Surrogate-model predictions for real and hypothetical materials (not first-principles results)

| crystal | space group | case | functional | remark | result |
|---|---|---|---|---|---|
| LiBiCl4 | P21/c | (100) surface | ML-r²SCAN | - | surface energy 0.10 J/m^2 |
| amorphous (HfO2)0.551(Sc2O3)0.217(Al2O3)0.159(La2O3)0.072 | - | - | ML-r²SCAN with HSE06's shift | a learned potential made the glass; this method failed a lab check | predicted Tauc band gap 5.59 eV |
| Ta (110)/Sr-ended SrSnO3 (010) stack | - | - | ML-r²SCAN+rVV10 with HSE06 band edges | - | electron Schottky barrier -0.26 eV |
| ScAuSn (100) on a RbH (100) substrate, coincidence cell 2 | - | - | ML-r²SCAN+rVV10 with HSE06 band edges | - | valence band lineup (film measured from the substrate) 3.09 eV |
| Sr3P2O8 (01-12) on a NiBr2 (0001) substrate | - | - | ML-r²SCAN+rVV10 with HSE06 band edges | - | valence band lineup (film measured from the substrate) 0.07 eV |
| cubic CdSe (111)A on a CaMg2Sb2 (0001) substrate | - | - | ML-r²SCAN+rVV10 with HSE06 band edges | - | valence band lineup (film measured from the substrate) -1.16 eV |
| H8RuSr | I4_1/acd, No. 142 | Si incorporated on the H sublattice (SiH) | ML-HSE | further charges may be stable | (+/0) charge transition level above the VBM 2.68 eV |
| P42/mnm GeO2(100) on R-3m NaErS2(10-14), fit 2 | - | - | ML-r²SCAN+rVV10 | this method failed a lab check | ideal work of separation 0.62 J/m^2 |